hexagonal LiSnP in P6_3/mmc
functional: ML-r²SCAN
mean interband ε2 from 800 to 2500 nm: 3

orthorhombic Pd3As4P2 in Pca2_1
functional: ML-r²SCAN
mean interband ε2 from 800 to 2500 nm: 24

BaYSn6 in P4/mmm
functional: ML-r²SCAN
mean interband ε2 from 800 to 2500 nm: 65

Pt2Co9S6 in P-62m
functional: ML-r²SCAN
mean interband ε2 from 800 to 2500 nm: 38

hexagonal La2CuAuAs2 in P-6m2
functional: ML-r²SCAN
mean interband ε2 from 800 to 2500 nm: 9

Ca10Sn3Pd10Pb2 in Immm
functional: ML-r²SCAN
mean interband ε2 from 800 to 2500 nm: 33

ZrTi2Al4 in I4/mmm
functional: ML-r²SCAN
mean interband ε2 from 800 to 2500 nm: 30

La5CoPb3 in P63/mcm
functional: ML-r²SCAN
mean interband ε2 from 800 to 2500 nm: 28